Values estimated by a neural network for materials that may not exist (not first-principles results)

| crystal | space group | theory | elastic stiffness constant C12 [GPa] |
|---|---|---|---|
| Y₅MgO₆ (yttrium magnesium oxide) | #12 | ML-r2SCAN | 89 |
| Hf-Mn-Ni-Pt compound HfMnNiPt₅ | #107 | ML-r2SCAN | 172 |
| Tb₂Si₂O₅S₂ | #139 | ML-r2SCAN | 85 |
| Ba₂MnTe₄ (barium manganese telluride) | #139 | ML-r2SCAN+U | 27 |
| Be₃RuN (beryllium ruthenium nitride) | #63 | ML-r2SCAN | 116 |
| HoReP2 | Pnma | ML-r2SCAN | 92 |
| Th₅PSe₄ | #87 | ML-r2SCAN | 59 |
| BaTi4(AsO4)6 | R-3 | ML-r2SCAN | 15 |
| NiBi₂Ir₂Se₈ (nickel bismuth iridium selenide) | #6 | ML-r2SCAN | 32 |
| MoCs₂O₂Se₂ | #15 | ML-r2SCAN+rVV10 | 12 |
| Yb-Zr-Ta-Ag compound YbZrTaAg₃ | #82 | ML-r2SCAN | 84 |
| Sr₂Ni₃Sb (strontium nickel antimonide) | #166 | ML-r2SCAN | 46 |
| Zn-Co-Pd-Ag compound Zn₆CoPdAg₂ | #146 | ML-r2SCAN | 89 |
| Sc-Co-Ta compound ScCoTa | #63 | ML-r2SCAN | 89 |
| LaSeO | C222 | ML-r2SCAN | 48 |
| ordered CoSe₀.₂₅S₀.₇₅ | #115 | ML-r2SCAN | 26 |
| RaCu₄P₂ (radium copper phosphide) | #166 | ML-r2SCAN | 60 |
| Ho₃SbAs₄ | #221 | ML-r2SCAN+rVV10 | 34 |
| Pt-W-Rh compound Pt₆W₅Rh | #166 | ML-r2SCAN | 218 |
| TaOBr₂ | #12 | ML-r2SCAN+rVV10 | 12 |
| Sr2MgSb2 | Cmc21 | ML-r2SCAN+rVV10 | 26 |
| RbLuO2 | R-3m | ML-r2SCAN+U | 56 |
| Cu-Ga-Bi compound Cu₂GaBi₃ | #44 | ML-r2SCAN | 41 |
| ScGaAg8Sn6Rh4 | R3m | ML-r2SCAN | 86 |
| Zn-Ga-Ni compound Zn₂GaNi₄ | #166 | ML-r2SCAN | 132 |
| LaYCo9Ni9Ir4 | Pmmn | ML-r2SCAN | 135 |
| Cs₆SiBr₃O₇ | #12 | ML-r2SCAN | 15 |
| MgTa₂B₆ (magnesium tantalum boride) | #191 | ML-r2SCAN | 81 |
| Ca5La10YMg18Zn2 | P2 | ML-r2SCAN | 23 |
| Rb2NiRhF8 | P2/m | ML-r2SCAN+U | 21 |
| Li9H10ClNO2 | P-1 | ML-r2SCAN+rVV10 | 17 |
| Cs2InAsTe | Ima2 | ML-r2SCAN+rVV10 | 12 |